Surrogate-model predictions

Q: What does ML-r2SCAN+rVV10 give for tetragonal ZnSnP2(110) covered by cubic GaP(110)?
A: The ideal work of separation is 1.96 J/m².

Task: estimate the ML-r2SCAN+rVV10 result for rhombohedral RbErS2(10-14) covered by Fe2P-type Pd2Si(10-10) (remark: this method failed a lab check: work of separation).
Answer: ideal work of separation 0.94 J/m²

Q: What does ML-r2SCAN+rVV10 give for orthorhombic LaYO3(001) covered by orthorhombic Zn2SnO4(100) [spinel (110)]?
A: The ideal work of separation is 2.12 J/m².

Q: What does ML-r2SCAN+rVV10 give for tetragonal TaO2(110) covered by hexagonal Zr(0001)?
A: The ideal work of separation is 3.25 J/m².

Task: estimate the ML-r2SCAN+rVV10 result for α-Li2O(111) covered by rhombohedral ZnGeO3(0001).
Answer: ideal work of separation 1.18 J/m²

Task: estimate the ML-r2SCAN+rVV10 result for cubic LaPd3(100) covered by orthorhombic V2B3(010).
Answer: ideal work of separation 4.93 J/m²

Task: estimate the ML-r2SCAN+rVV10 result for Li(110) on an anatase-structured TiO2(101) substrate (remark: this method failed a lab check: a work of adhesion's change between two substrates).
Answer: ideal work of separation 2.12 J/m²

Q: What does ML-r2SCAN+rVV10 give for I4/mcm W5Si3(110) on P4/mmm TiAl(101)?
A: The ideal work of separation is 4.08 J/m².

Q: What does ML-r2SCAN+rVV10 give for Fddd TiGe2(010) on Pm-3m CsAu(100) (remark: this method failed a lab check: work of separation)?
A: The ideal work of separation is 1.23 J/m².

Task: estimate the ML-r2SCAN+rVV10 result for Ba(110) on NiGe(210) (MnP structure) (remark: this method has passed no lab check, and failed one on pairs that react).
Answer: ideal work of separation 2.15 J/m²

Task: estimate the ML-r2SCAN+rVV10 result for Pbcn FeAl3Si2(100) on P63/mmc Ti2AlC(0001).
Answer: ideal work of separation 3.67 J/m²

Task: estimate the ML-r2SCAN+rVV10 result for Imma BaAg2(011) on Im-3m Mo(100).
Answer: ideal work of separation 2.11 J/m²

Task: estimate the ML-r2SCAN+rVV10 result for Cmcm HfGe2(010) on Fm-3m NiO(100) (remark: this method failed a lab check: work of separation).
Answer: ideal work of separation 1.32 J/m²

Q: What does ML-r2SCAN+rVV10 give for anosovite-type Ta3N5(110) covered by TiO2(112) (I41/amd)?
A: The ideal work of separation is 1.09 J/m².

Q: What does ML-r2SCAN+rVV10 give for Hf(0001) on a WO3(001) substrate (remark: this method failed a lab check: a work of adhesion's change between two substrates)?
A: The ideal work of separation is 3.23 J/m².

Q: What does ML-r2SCAN+rVV10 give for cubic AgCl(110) covered by zircon TbVO4(110)?
A: The ideal work of separation is 0.56 J/m².

Task: estimate the ML-r2SCAN+rVV10 result for tetragonal Ba3TiS5(001) covered by cubic CoCr2O4(100).
Answer: ideal work of separation 1.96 J/m²

Task: estimate the ML-r2SCAN+rVV10 result for Ga(010) on a WO3(001) substrate (remark: this method failed a lab check: a work of adhesion's change between two substrates).
Answer: ideal work of separation 0.87 J/m²

Q: What does ML-r2SCAN+rVV10 give for trigonal IrGe4(10-11) covered by fluorite-type DyH2(111)?
A: The ideal work of separation is 1.93 J/m².

Q: What does ML-r2SCAN+rVV10 give for hexagonal V2AlC(0001) covered by trigonal Sc2C(0001)?
A: The ideal work of separation is 3.47 J/m².

Q: What does ML-r2SCAN+rVV10 give for face-centered cubic Pb(111) covered by Cu3Au-type VIr3(111)?
A: The ideal work of separation is 2.56 J/m².

Task: estimate the ML-r2SCAN+rVV10 result for orthorhombic CaTiO3(001) covered by hexagonal ZrB2(0001) (remark: this method failed a lab check: work of separation).
Answer: ideal work of separation 2.65 J/m²

Task: estimate the ML-r2SCAN+rVV10 result for Cu3Au-type VIr3(111) covered by cubic Sc3InN(111).
Answer: ideal work of separation 4.5 J/m²

Q: What does ML-r2SCAN+rVV10 give for rhombohedral RbLuO2(0001) covered by monoclinic MoO2(10-1) (remark: this method failed a lab check: work of separation)?
A: The ideal work of separation is 0.67 J/m².